formula & method & remark & Schottky barrier height for electrons [eV] \\
\hline
AlGaN$_{2}$(0001)–YIr$_{2}$ interface & ML-r²SCAN with HSE06 band edges & this method failed a lab check & 1.55 \\
H-terminated diamond(100)–Pt$_{3}$Te$_{4}$ interface & ML-r²SCAN with HSE06 band edges & this method failed a lab check & 4.91 \\
YNi on Si(001), with segregated Se & ML-r²SCAN with HSE06 band edges & this method failed a lab check & 0.28 \\
InGaP$_{2}$(001)–SrSi interface & ML-r²SCAN with HSE06 band edges & this method failed a lab check & 0.60 \\
ZnO(10$\bar{1}$0)–NbO interface & ML-r²SCAN with HSE06 band edges & this method failed a lab check & -0.04 \\
Ge(111)–Pd$_{3}$P interface & ML-r²SCAN with HSE06 band edges & this method failed a lab check & 0.63 \\
AlSb(001)–NbPd$_{3}$ interface & ML-r²SCAN with HSE06 band edges & this method failed a lab check & 1.01 \\
GaN(10$\bar{1}$0)–VSi$_{2}$ interface & ML-r²SCAN with HSE06 band edges & this method failed a lab check & 0.66 \\
AlGaN$_{2}$(000$\bar{1}$)–Mo$_{3}$Ge interface & ML-r²SCAN with HSE06 band edges & this method failed a lab check & 1.87 \\
ZrMo2 on ZnO(000-1) & ML-r²SCAN with HSE06 band edges & this method failed a lab check & 0.14 \\
Si(111)–Ni$_{3}$Sn$_{4}$ interface, with segregated La & ML-r²SCAN with HSE06 band edges & this method failed a lab check & 0.43 \\
4H-SiC(0001)–Ru$_{2}$B$_{3}$ interface & ML-r²SCAN with HSE06 band edges & this method failed a lab check & 1.36 \\
GaP(100)–ZrB$_{12}$ interface & ML-r²SCAN with HSE06 band edges & this method failed a lab check & 0.92 \\
Hf5Sn3 on CdTe(001) & ML-r²SCAN with HSE06 band edges & this method failed a lab check & 0.32 \\
ScCo on 6H-SiC(000-1) & ML-r²SCAN with HSE06 band edges & this method failed a lab check & 1.37 \\
ZnO(000$\bar{1}$)–Ti$_{3}$AlC$_{2}$ interface & ML-r²SCAN with HSE06 band edges & this method failed a lab check & -0.10 \\
SiGe(100)–ReSi interface & ML-r²SCAN with HSE06 band edges & this method failed a lab check & 0.79 \\
AlP(001)–TiNi$_{3}$ interface & ML-r²SCAN with HSE06 band edges & this method failed a lab check & 0.69 \\
W5Si3 on β-Ga2O3(100) & ML-r²SCAN with HSE06 band edges & this method failed a lab check & 0.46 \\
AlGaN$_{2}$(000$\bar{1}$)–PdGa interface & ML-r²SCAN with HSE06 band edges & this method failed a lab check & 2.49 \\
c-BN(001)–CuGa$_{2}$ interface & ML-r²SCAN with HSE06 band edges & this method failed a lab check & 3.14 \\
O-terminated diamond(100)–HfN interface & ML-r²SCAN with HSE06 band edges & this method failed a lab check & 3.87 \\
3C-SiC(100)–Nb$_{5}$Si$_{3}$ interface & ML-r²SCAN with HSE06 band edges & this method failed a lab check & 0.44 \\
c-BN(001)–NbSn$_{2}$ interface & ML-r²SCAN with HSE06 band edges & this method failed a lab check & 3.07 \\
Ge(110)–Mo$_{3}$P interface & ML-r²SCAN with HSE06 band edges & this method failed a lab check & 0.59 \\
Hf5Ge3 on BP(001) & ML-r²SCAN with HSE06 band edges & this method failed a lab check & 0.99 \\
BeTe(001)–CoGa$_{3}$ interface & ML-r²SCAN with HSE06 band edges & this method failed a lab check & 1.70 \\
Ge(110)–BaGe interface & ML-r²SCAN with HSE06 band edges & this method failed a lab check & 0.64 \\
Ge(100)–PdSn$_{3}$ interface & ML-r²SCAN with HSE06 band edges & this method failed a lab check & 0.64 \\
Ge(110)–Pd interface & ML-r²SCAN with HSE06 band edges & this method failed a lab check & 0.65 \\
Zr3Si2 on InGaAs2(001) & ML-r²SCAN with HSE06 band edges & this method failed a lab check & -0.08 \\
N-terminated diamond(100)–LaSe interface & ML-r²SCAN with HSE06 band edges & this method failed a lab check & 3.38 \\